Approximate values from a learned model (not calculations).

At the ML-r2SCAN+rVV10 with HSE06 band edges level, TiS$_3$(001) (P2$_1$/m) contacted by SrNb$_4$O$_6$(001) (P4/mmm) (remark: this method failed a lab check) shows a Φ$_{Bn}$ of 0.23 eV.